Surrogate-model predictions

CuAu-I ordered InGaAs2, Mo_Ga-Si_In pair, an ordered alloy
functional: surrogate HSE06
binding energy (positive if they attract) (Mo_Ga(0) + Si_In(+1) → Mo_Ga–Si_In(+1)): 0.01 eV

β-Ga2O3, 1NN complex of In substituting for Ga with one Sr atom in place of a host Ga atom
functional: surrogate HSE06
stabilization energy of the pair in In_Ga(0) + Sr_Ga(-1) → In_Ga–Sr_Ga(-1): -0.04 eV